Machine-learning estimates, not calculations

Q: What does ML-predicted hybrid DFT (HSE06) give for N_C–In_Si in 4H-SiC?
A: The E_b (neutral pair from neutral constituents, positive = bound) is 3.93 eV.

Q: What does estimated hybrid DFT (HSE06) give for P_O–Nb_Hf in monoclinic HfO₂ (space group P2₁/c) (remark: shallow levels aren't counted)?
A: The transition level ε(8+/6+) measured from the VBM is 1 eV.